Estimates, from a fitted model

For each compound: ML-estimated shear modulus G [GPa]; ML-estimated formation enthalpy per atom [eV per atom]; ML-estimated volume per atom V₀ [Å³]; ML-estimated Debye characteristic temperature [kelvin]; ML-estimated thermal conductivity [W/(m K)]
BaFO<sub>3</sub> (Pnma, #62), 16.2 -2.0 15.76 253 1.20
B2Nb5Si, 152 -0.70 14.07 559 36.4
Ba<sub>0.92</sub>Ni<sub>4</sub>Sb<sub>1.8</sub>Sn<sub>10.2</sub>, 39.2 -0.32 22.6 249 17.4
Cs<sub>6</sub>Se<sub>4</sub>SnTe<sub>4</sub>, 7.7 -1.1 42.5 124 0.413
La<sub>6</sub>Si<sub>6</sub>Tb, 39.1 -0.80 26.1 294 1.47
Ni<sub>2</sub>Sn<sub>0.94</sub>H<sub>0.06</sub>, 53 -0.24 13.29 311 27.9
CS<sub>3</sub>Sr, 14.7 -1.1 22.0 264 1.01
CuGaGe (P4/nmm, #129), 35.4 -0.06 15.95 298 42.2
CaF<sub>3</sub>Li, 44.1 -3.8 11.06 548 3.76
CuSnSr, 27.3 -0.42 26.1 242 20.5
Br<sub>3</sub>Cl<sub>6</sub>ErYb<sub>2</sub>, 10.8 -2.4 29.3 160 1.04
SiZn<sub>2</sub>, 51 -0.06 17.36 413 8.5
Cd<sub>2</sub>Ge<sub>0.9</sub>Si<sub>0.1</sub>, 25.6 0.01 22.7 223 4.00
C<sub>2</sub>O<sub>2</sub>Y, 36.0 -1.9 12.69 402 6.9
MnNiV, 71 -0.20 12.57 399 17.2
O<sub>12</sub>Pr<sub>2</sub>Sr<sub>3</sub>W<sub>2</sub>, 56 -3.1 14.19 373 1.49
Ti3Si0.95Ge0.05C2, 142 -0.9 11.99 784 37.2
Sb6O, 20.7 -0.27 27.3 184 4.12
BiCr<sub>4</sub>LiO<sub>14</sub>, 18.7 -1.7 14.28 296 1.56
Ga<sub>23</sub>Na<sub>4</sub>, 21.2 -0.10 20.6 258 25.6
Co<sub>11</sub>DyHf, 67 -0.16 13.12 354 17.1
Nd6Ti6Zn2O23, 75 -3.4 12.07 476 1.78
MoNbAu (P63/mmc), 80 -0.11 16.59 293 31.2
Y2Zr2S7, 39.6 -2.1 21.6 337 1.19
Br2O5, 11.4 0.03 15.94 222 2.19
B<sub>2</sub>C<sub>2</sub>Pd, 83 -0.05 9.15 560 36.8
Ca<sub>10</sub>F<sub>5</sub>K<sub>3</sub>P<sub>6</sub>, 29.1 -2.1 22.5 382 2.11